Estimated by a model fitted to DFT

Nd$_{2}$O$_{3}$ (0001) covered by KHgF$_{3}$ (100) was studied in ML-r²SCAN+rVV10, where its work of separation equals 2.02 J/m^2.
NbIr (101) covered by VNi$_{3}$ (112) was studied in ML-r²SCAN+rVV10, where its work of separation equals 4.95 J/m^2.